a (102)-oriented ScSb2 surface (space group P4/nmm) was studied in ML-r2SCAN+rVV10, where its workfunction equals 4.5 eV. Within ML-r²SCAN, the (021) surface of Ti6MoCo5 (space group Cmmm) is found to have a workfunction of 3.6 eV. a (110)-oriented V3Hf4Zn surface (space group Im-3m) was studied in ML-r²SCAN, where its workfunction equals 4.3 eV. Within ML-r²SCAN, the (100) surface of Ca2Y3B4 (space group C2/m) is found to have a workfunction of 3.1 eV.